This document contains no calculations or measurements, only machine-learned estimates of what each named method would give. Some random noise has been added.

Within the surrogate r2SCAN approximation, the segregation energy (negative when the best interface site is more stable than a site inside the semiconductor) for the C_Si substitutional defect at the boundary between Si(111) and a film of TiCr2 (remark: an idealized interface) takes the value -0.6 eV.
Surrogate r2SCAN segregation energy (energy change on moving the dopant from inside the semiconductor to its most stable interface site) for Mg at a site normally held by Si where ScNiSi meets Si(001) (remark: an idealized interface): -2.9 eV.
The surrogate HSE06 data give the total binding energy (energy released on assembling the neutral cluster from isolated neutral defects) for a cluster of two P and one Ga substituted next to a vacancy in Ge as about 3.3 eV.
Going by surrogate r2SCAN+rVV10, the relaxed separation work (lower of the values for leaving the impurity on the film or on the substrate) for the Na(110)/B-ended aluminium diboride-type ZrB2(0001) interface after the addition of an amount of Cl equivalent to 1.50 ML (remark: this method has passed no lab check, and failed one on pairs that react) should be 1.8 J/m².
Note that the surrogate HSE06 pair dissociation energy (energy needed to split the neutral pair into isolated neutral defects) for germanium with a substitutional Ba atom sitting right next to Zn on a host lattice site is 1.5 eV.
With the surrogate HSE06 functional, the defect-pair binding energy (all species neutral, positive for attraction) for Sc at an interstitial site next to Si at a site normally held by As in GaAs (F-43m) works out to 1.5 eV.
The surrogate r2SCAN value of the best-site segregation energy for a substitutional Sn atom at the junction of PdIn and Ge(001) (remark: an idealized interface) is -0.5 eV.
Our surrogate r2SCAN estimate of the interfacial segregation energy for the Na interstitial at the interface of amorphous Al2Ti2O7 on Si(001) (remark: an idealized interface; a learned potential made the glass) is -3.34 eV.
Based on surrogate r2SCAN, the work of adhesion (energy per area to part the interface into relaxed surfaces, leaving the impurity where the energy is lower) for an overlayer of W(110) on orthorhombic perovskite-type LaScO3(100) with a sheet density of 8.7e14 C atoms per cm² at the buried interface (remark: not checked against measurements) is estimated at 0.6 J/m².
The surrogate r2SCAN+rVV10 number for the interfacial work of separation (both surfaces relaxed, impurity retained by the one that binds it more strongly) of Au(111) bonded to B-ended NbB2(0001) (aluminium diboride structure) with B at a dose of 3.0e14 cm^-2 in between (remark: this method has passed no lab check, and failed one on pairs that react) is 1.50 J/m².
The surrogate HSE06 result for the total binding energy (neutral cluster relative to all its separate neutral parts, positive if bound) of a complex of one vacancy and one B and two Zn on adjoining lattice sites in Ge (Fd-3m) is 2.09 eV.
If you need the trap binding energy (last interstitial only, all species neutral, positive if trapped) for the vacancy-dopant cluster Al3V in Ge (Fd-3m) with a single Mo interstitial attached, surrogate HSE06 gives 2.37 eV.
At the surrogate r2SCAN level, the interface segregation energy (referenced to the dopant inside the semiconductor, negative if the best interface site attracts it) for an extra Mn atom between lattice sites at the boundary between Si(001) and a film of amorphous Zr0.6Tm0.4O1.54N0.17 (remark: an idealized interface; a learned potential made the glass) is -3.13 eV.
The short answer is that the surrogate r2SCAN+rVV10 relaxed work of adhesion for the In(101)-on-MoN(0001) (δ-MoN structure) interface carrying 11.5 atoms of N per square nanometre (remark: this method has passed no lab check, and failed one on pairs that react) is 0.4 J/m².
Note that the surrogate r2SCAN impurity-modified work of separation for the Pt3Sn(111)/V-ended VB2(0001) (aluminium diboride structure) interface after the addition of O impurities at 1.3e15 cm⁻² (remark: not checked against measurements) is 0.8 J/m².
In surrogate HSE06, the interstitial trapping energy (energy before capture minus energy after, neutral charge states throughout) associated with the dopant-decorated vacancy SV in germanium after capturing a single O interstitial is 1.7 eV.
